{"formula": "amorphous Ge0.21Si0.08Te0.32S0.39", "xc": "ML-r2SCAN with HSE06's shift", "remark": "a learned potential made the glass; this method failed a lab check", "predicted Tauc band gap [eV]": 0.95}
{"formula": "amorphous Ti0.59Nb0.41O2.21", "xc": "ML-r2SCAN with HSE06's shift", "remark": "a learned potential made the glass; this method failed a lab check", "predicted Tauc band gap [eV]": 4.06}
{"formula": "amorphous B0.72Y0.28O1.5", "xc": "ML-r2SCAN with HSE06's shift", "remark": "a learned potential made the glass; this method failed a lab check", "predicted Tauc band gap [eV]": 6.75}
{"formula": "amorphous silicon lanthanum oxynitride (La/(Si+La) = 0.34, N/(N+O) = 0.56)", "xc": "ML-r2SCAN with HSE06's shift", "remark": "a learned potential made the glass; this method failed a lab check", "predicted Tauc band gap [eV]": 4.20}
{"formula": "amorphous Si4Se96", "xc": "ML-r2SCAN with HSE06's shift", "remark": "a learned potential made the glass; this method failed a lab check", "predicted Tauc band gap [eV]": 1.50}
{"formula": "amorphous Ge36Hf13Te30S21", "xc": "ML-r2SCAN with HSE06's shift", "remark": "a learned potential made the glass; this method failed a lab check", "predicted Tauc band gap [eV]": 0.83}
{"formula": "amorphous Zr53Y32Al15 oxynitride with 50% N", "xc": "ML-r2SCAN with HSE06's shift", "remark": "a learned potential made the glass; this method failed a lab check", "predicted Tauc band gap [eV]": 3.20}
{"formula": "amorphous Sb63Se37", "xc": "ML-r2SCAN with HSE06's shift", "remark": "a learned potential made the glass; this method failed a lab check", "predicted Tauc band gap [eV]": 0.46}
{"formula": "amorphous hafnium lutetium oxynitride (Lu/(Hf+Lu) = 0.35, N/(N+O) = 0.5)", "xc": "ML-r2SCAN with HSE06's shift", "remark": "a learned potential made the glass; this method failed a lab check", "predicted Tauc band gap [eV]": 3.24}
{"formula": "amorphous Ti0.76Si0.24O2", "xc": "ML-r2SCAN with HSE06's shift", "remark": "a learned potential made the glass; this method failed a lab check", "predicted Tauc band gap [eV]": 4.19}
{"formula": "amorphous In0.27Ge0.18Se0.2S0.35", "xc": "ML-r2SCAN with HSE06's shift", "remark": "a learned potential made the glass; this method failed a lab check", "predicted Tauc band gap [eV]": 1.16}
{"formula": "amorphous As35Sb14Te51", "xc": "ML-r2SCAN with HSE06's shift", "remark": "a learned potential made the glass; this method failed a lab check", "predicted Tauc band gap [eV]": 0.66}
{"formula": "amorphous In0.27Ga0.09Sb0.45Te0.19", "xc": "ML-r2SCAN with HSE06's shift", "remark": "a learned potential made the glass; this method failed a lab check", "predicted Tauc band gap [eV]": 0.27}
{"formula": "amorphous Ga0.09Te0.91", "xc": "ML-r2SCAN with HSE06's shift", "remark": "a learned potential made the glass; this method failed a lab check", "predicted Tauc band gap [eV]": 0.54}
{"formula": "amorphous tungsten hafnium oxynitride (Hf/(W+Hf) = 0.07, N/(N+O) = 0.59)", "xc": "ML-r2SCAN with HSE06's shift", "remark": "a learned potential made the glass; this method failed a lab check", "predicted Tauc band gap [eV]": 2.79}
{"formula": "amorphous silicon aluminum oxynitride (Al/(Si+Al) = 0.05, N/(N+O) = 0.34)", "xc": "ML-r2SCAN with HSE06's shift", "remark": "a learned potential made the glass; this method failed a lab check", "predicted Tauc band gap [eV]": 5.48}
{"formula": "amorphous Ag0.3In0.19P0.28Te0.23", "xc": "ML-r2SCAN with HSE06's shift", "remark": "a learned potential made the glass; this method failed a lab check", "predicted Tauc band gap [eV]": 0.64}
{"formula": "amorphous Sn21Te68Ge11", "xc": "ML-r2SCAN with HSE06's shift", "remark": "a learned potential made the glass; this method failed a lab check", "predicted Tauc band gap [eV]": 0.30}
{"formula": "amorphous silicon boron oxynitride (B/(Si+B) = 0.15, N/(N+O) = 0.19)", "xc": "ML-r2SCAN with HSE06's shift", "remark": "a learned potential made the glass; this method failed a lab check", "predicted Tauc band gap [eV]": 5.84}
{"formula": "amorphous Zn0.51Ga0.31W0.18O1.52", "xc": "ML-r2SCAN with HSE06's shift", "remark": "a learned potential made the glass; this method failed a lab check", "predicted Tauc band gap [eV]": 3.79}
{"formula": "amorphous Sn oxynitride with 10% N", "xc": "ML-r2SCAN with HSE06's shift", "remark": "a learned potential made the glass; this method failed a lab check", "predicted Tauc band gap [eV]": 2.13}
{"formula": "amorphous La0.38Ta0.27Hf0.2Al0.15O1.87", "xc": "ML-r2SCAN with HSE06's shift", "remark": "a learned potential made the glass; this method failed a lab check", "predicted Tauc band gap [eV]": 5.17}
{"formula": "amorphous Sb49W10S24Te17", "xc": "ML-r2SCAN with HSE06's shift", "remark": "a learned potential made the glass; this method failed a lab check", "predicted Tauc band gap [eV]": 0.65}
{"formula": "amorphous C41La33Ti26 oxide", "xc": "ML-r2SCAN with HSE06's shift", "remark": "a learned potential made the glass; this method failed a lab check", "predicted Tauc band gap [eV]": 4.37}